Surrogate-model predictions

Task: estimate the ML-estimated HSE06 result for the B_Zn-F_O complex in wurtzite ZnO.
Answer: binding energy (attraction positive) for B_Zn(+1) + F_O(+1) → B_Zn–F_O(+2) -0.25 eV

Q: What does surrogate HSE06 give for the O vacancy and a vacancy left by a missing O atom side by side in fluorite CeO2 (remark: shallow levels aren't counted)?
A: The transition level for +4/+3 relative to the VBM is 2.45 eV.

Task: estimate the ML-estimated r2SCAN result for Ni on interstitial sites [+2] in 4H-SiC.
Answer: energy barrier for diffusion (excluding formation) 2.27 eV

Task: estimate the estimated HSE06 result for a N_Al substitution next to strontium at an aluminum site in wurtzite AlN in P63mc.
Answer: complex binding energy, N_Al(+1) + Sr_Al(-1) → N_Al–Sr_Al(0) 1.66 eV

Task: estimate the ML-predicted r2SCAN result for Ga_Nb bound to a nearest-neighbour Nb vacancy in bcc Nb.
Answer: migration barrier 0.97 eV

Q: What does estimated HSE06 give for interstitial Ga next to interstitial Ga in wurtzite GaN (remark: shallow levels aren't counted)?
A: The transition level for +1/0 relative to the VBM is 2.83 eV.

Task: estimate the ML-HSE06 result for Ba on Zr's site next to F on O's site in monoclinic ZrO2 (remark: shallow levels aren't counted).
Answer: transition level for +1/-1 relative to the VBM 1.44 eV

Task: estimate the estimated HSE06 result for a F_i interstitial beside S on the O site in bixbyite In2O3 (remark: shallow levels aren't counted).
Answer: transition level below conduction band (+5/+3) 1.59 eV